Estimated by a model fitted to DFT

Ru(0001)/HfSiO4(100) interface
functional: ML-r²SCAN+rVV10
remark: this method failed a lab check: a work of adhesion's change between two substrates
work of interfacial separation per unit area: 0.99 J/m²

CaCrO4(110) grown on ZnGeN2(100)
functional: ML-r²SCAN+rVV10
interface separation energy: 0.92 J/m²

ZnSiAs2(100) grown on CaZrO3(010)
functional: ML-r²SCAN+rVV10
interface separation energy: 0.71 J/m²

Ga(010)/LaAlO3(10−14) interface
functional: ML-r²SCAN+rVV10
remark: this method failed a lab check: a work of adhesion's change between two substrates
work of interfacial separation per unit area: 1.11 J/m²

Pb(111)/VN(110) interface
functional: ML-r²SCAN+rVV10
remark: this method has passed no lab check, and failed one on pairs that react
work of interfacial separation per unit area: 1.52 J/m²

Pnma PdGe(101) on F-43m NiMnSb(111)
functional: ML-r²SCAN+rVV10
interface separation energy: 2.88 J/m²

Cmcm ScSi(111) on I4/m Ta4N5(100)
functional: ML-r²SCAN+rVV10
interface separation energy: 2.32 J/m²

P-43m Cu3NbS4(100) on Pnma CaTiO3(010)
functional: ML-r²SCAN+rVV10
interface separation energy: 1.01 J/m²

SrHg(110) grown on TiSe(10-10)
functional: ML-r²SCAN+rVV10
interface separation energy: 1.02 J/m²

TaAs(101) grown on MgPd(110)
functional: ML-r²SCAN+rVV10
interface separation energy: 2.32 J/m²

V3B4(001) grown on cubic LaAlO3(110)
functional: ML-r²SCAN+rVV10
remark: this method failed a lab check: work of separation
interface separation energy: 2.2 J/m²

Nb2GaC(0001) grown on NbSb2(10-1)
functional: ML-r²SCAN+rVV10
interface separation energy: 2.71 J/m²

Cmcm CaTi2O4(010) on Im-3m Nb(110)
functional: ML-r²SCAN+rVV10
interface separation energy: 2.75 J/m²

HfSe3(001) grown on GdGaO3(001)
functional: ML-r²SCAN+rVV10
interface separation energy: 0.68 J/m²

PtGe(001) grown on tetragonal MoO2(101)
functional: ML-r²SCAN+rVV10
interface separation energy: 1.56 J/m²

CoSn(10-10) grown on Cu3Al(021)
functional: ML-r²SCAN+rVV10
interface separation energy: 3.27 J/m²

Ni3B(010) grown on Zr2Si(101)
functional: ML-r²SCAN+rVV10
interface separation energy: 4.82 J/m²

LiZnN(110) grown on PbSe(110)
functional: ML-r²SCAN+rVV10
interface separation energy: 0.94 J/m²

TiSb2(101) grown on ErSb(100)
functional: ML-r²SCAN+rVV10
interface separation energy: 1.04 J/m²

Zr5Al3C(10-10) grown on BaMoO3(110)
functional: ML-r²SCAN+rVV10
interface separation energy: 2.4 J/m²

Hf3Ge2(100) grown on V6Si5(010)
functional: ML-r²SCAN+rVV10
interface separation energy: 3.58 J/m²

P63/mmc Ti3AlC2(0001) on Pm-3m YbIn(111)
functional: ML-r²SCAN+rVV10
interface separation energy: 2.97 J/m²

AgCl(100) grown on RbLaO2(10-14)
functional: ML-r²SCAN+rVV10
interface separation energy: 0.86 J/m²

ZnGa2Se4(100) grown on ZnGeP2(100)
functional: ML-r²SCAN+rVV10
interface separation energy: 1.51 J/m²